Approximate values: calculated results with some random noise added.

The entry for the Li–Li complex (Li_Zn–Li_Zn) in InGaZnO4 (indium gallium zinc oxide) (P2/m, monoclinic, ordered alloy) (remark: the host may rearrange around Li_Zn–Li_Zn(+1); a lower state of Li_Zn–Li_Zn(+1) may be missing; the host may rearrange around Li_Zn–Li_Zn(0)) records the approximate HSE06 hybrid DFT donor level (1+/0) below Ec as 2.77 eV.
We consider the C–N complex (C_Si–N_Si) in c-elemental silicon, for which the approximate HSE06 hybrid DFT acceptor level (0/1-) below Ec is about 0.68 eV.
In the case of the H–H complex (H_i–H_i) in cubic diamond (carbon) (remark: at or just beyond a band edge in HSE06), the transition level (2+/0) below Ec from approximate HSE06 hybrid DFT is about 5.31 eV.
If approximate HSE06 hybrid DFT is used for the Lu–Sn complex (Lu_Hf–Sn_Hf) in baddeleyite-type hafnium(IV) oxide, the resulting donor level (1+/0) below Ec is 5.46 eV.
Estimated acceptor level (0/1-) below Ec for the Hf–Hf complex (Hf_Y–Hf_Y) in bixbyite yttrium sesquioxide (approximate HSE06 hybrid DFT): about 0.4 eV.
For a substitutional N impurity at the O site in bixbyite diindium trioxide (Ia-3, cubic) (remark: N_O(+5) may not be converged), approximate HSE06 hybrid DFT gives the transition level (5+/4+) below Ec as 2.18 eV.
